# Surrogate-model predictions for materials that may not exist (not calculations)

compound  symmetry  theory  result
As4Ta5  I4/m  ML-r2SCAN meta-GGA  plasma frequency 2.8 eV
Nb2TaW  P4/mmm  ML-r2SCAN meta-GGA  ρ(300 K) 12 micro-ohm cm